Surrogate-model predictions

## tetragonal AlInAs<sub>2</sub> (112) [zincblende (110)] on a rhombohedral Ba<sub>2</sub>BiSbO<sub>6</sub> (10-14) substrate
ML-r²SCAN+rVV10 results
interface separation energy: 1.2 J m-2

## orthorhombic SrNbO<sub>3</sub> (101) on a tetragonal Rb<sub>2</sub>HgO<sub>2</sub> (001) substrate
ML-r²SCAN+rVV10 results
remark: this method failed a lab check: work of separation
interface separation energy: 3.2 J m-2

## hexagonal Mg (0001) on a tetragonal HfSiO<sub>4</sub> (101) substrate
ML-r²SCAN+rVV10 results
remark: this method failed a lab check: work of separation
interface separation energy: 1.3 J m-2

## cubic Cu (110) on a cubic CoAl (110) substrate
ML-r²SCAN+rVV10 results
interface separation energy: 3.5 J m-2

## cubic BaNbO<sub>3</sub> (100) on a W (100) [Pm-3n] substrate
ML-r²SCAN+rVV10 results
interface separation energy: 3 J m-2

## Fm-3m CoSi2(111) on R-3m PdCoO2(01-12)
ML-r²SCAN+rVV10 results
interface separation energy: 2.4 J m-2

## Pm-3m CsPbBr3(110) on Fm-3m SnF3(110)
ML-r²SCAN+rVV10 results
interface separation energy: 0.4 J m-2

## hexagonal MoTe<sub>2</sub> (0001) on an orthorhombic Ba<sub>2</sub>In<sub>2</sub>O<sub>5</sub> (100) substrate
ML-r²SCAN+rVV10 results
interface separation energy: 0.4 J m-2